ordered In0.2Al0.8 (space group I4/mmm, no. 139), (112) facet / ML-DFT-r2SCAN / vacuum work function 4.04 eV
Fm-3m Ni(111) on Cmcm Sr2Ta2O7(010) / ML-r2SCAN+rVV10 with HSE06 band edges (remark: this method failed a lab check) / n-type barrier height 0.18 eV
Mo2C(010) [Pbcn]/MgSb2O6(101) [P42/mnm] / ML-r2SCAN+rVV10 (remark: this method failed a lab check) / W_sep 3.11 J m⁻²
amorphous Si32Ge2S66 / ML-r2SCAN+D3 (remark: a learned potential made the glass) / predicted Eg excluding tail states 3.00 eV
CeGaS2 (space group R-3m, no. 166) / ML-r2SCAN+rVV10 / electron effective mass m* 7.9 m₀
CrTiB2 (space group Amm2, no. 38), (001) facet / ML-DFT-r2SCAN / E_surf 3.40 J m⁻²
W8Ca7RaO32 (space group C2, no. 5), at 300 K / ML-DFT-r2SCAN / lattice thermal conductivity κl in the absence of isotopic disorder 1.65 W m-1 K-1
Au3V4Ta2C3 (space group C2/c, no. 15) / ML-DFT-r2SCAN / bare plasma frequency ωpl 2.97 eV
amorphous Cu64B26Nb10 oxide / ML-DFT-r2SCAN (remark: a learned potential made the glass) / static k value 11.8
Zn3Co4V (space group P4/mmm, no. 123) / ML-DFT-r2SCAN / shear modulus μ 85 GPa
Pb(111)/orthorhombic perovskite-type YAlO3(100) stack / ML-r2SCAN+rVV10 (remark: this method failed a lab check) / W_sep 0.59 J m⁻²
amorphous 50.5TiO2·33.3HfO2·7.5Ta2O5·8.6WO3 / ML-DFT-r2SCAN (remark: a learned potential made the glass) / static k value 22.0
Nb(110) on Li3PO4(110) (lithiophosphate structure) / ML-r2SCAN+rVV10 with HSE06 band edges / n-type barrier height 3.61 eV
dibismuth trimolybdenum dodecaoxide (space group Pba2, no. 32), oxygen vacancy / ML-r2SCAN with HSE06 band edges (remark: further charges may be stable) / donor level (0/+1) above Ev 3.52 eV
Ge2MoBC2O (space group P-3m1, no. 164) / ML-DFT-r2SCAN / bulk modulus B0 118 GPa
Ca5N2Te2 (space group C2/m, no. 12), at 300 K / ML-DFT-r2SCAN / lattice thermal conductivity κl in the absence of isotopic disorder 2.06 W m-1 K-1
Ru3ReGe4 (space group Im-3m, no. 229) / ML-DFT-r2SCAN / intrinsic resistivity at 300 K 14.3 μΩ·cm
MgRu5Sc4 (space group P4/mmm) / ML-DFT-r2SCAN / E_form -0.45 eV atom⁻¹
Bi2HoO4Br (space group P4/mmm, no. 123) / ML-DFT-HSE06 / electronic part of the relative permittivity (εel) 5.12
Ag2Mn3Al2S2Cl6 (space group P-1) / ML-HSEsol (remark: without LO-TO splitting) / highest Γ-point phonon frequency 485 cm-1
Pnma GaO2H(100) on P63/mmc MoSe2(0001) / ML-r2SCAN+rVV10 with HSE06 band edges / VBO (GaO2H relative to MoSe2) -3.34 eV
AuNb4SiC2 (space group P-6m2, no. 187) / ML-DFT-r2SCAN / predicted energy band gap 0.00 eV
TiAl(101)/α-MoB-type MoB(112) stack / ML-r2SCAN+rVV10 (remark: this method failed a lab check) / W_sep 4.13 J m⁻²
a-Ga26Ge32Sb30Se12 / an ML model of a learned potential / ρ_mass 5.18 g cm⁻³
a-Y10Si43Te47 / ML-r2SCAN+rVV10 (remark: a learned potential made the glass) / formation energy -0.14 eV atom⁻¹
Pt2IrMg7 (space group P3m1, no. 156) / ML-DFT-r2SCAN / shear modulus μ 32.8 GPa
Pb-doped Ti at 450 K / ML-DFT-r2SCAN / ΔG_seg (bulk → GB) -0.36 eV
Ti6Zr2Ca (space group P6/mmm, no. 191) / ML-DFT-r2SCAN / bare plasma frequency ωpl 2.14 eV
Zr2PbBaO6 (space group Amm2, no. 38), (010) facet / an ML model of the study of adsorption in HSE06 (starting from r2SCAN's structures) / HSE06 adsorption energy of H 0.49 eV
yttrium orthoarsenate (space group P21/c, no. 14) / ML-r2SCAN, quasi-harmonic to first order / direction-averaged linear expansion coefficient αL(300 K) computed with the r2SCAN functional 7.0 10⁻⁶/K
Bi2S6O21 (space group P-1, no. 2), oxygen vacancy / ML-r2SCAN with HSE06 band edges (remark: further charges may be stable) / donor level (0/+1) above Ev 1.45 eV
Ag(110) [Fm-3m]/Ba3MgNb2O9(01-11) [P-3m1] / ML-r2SCAN+rVV10 (remark: this method failed a lab check) / W_sep 0.96 J m⁻²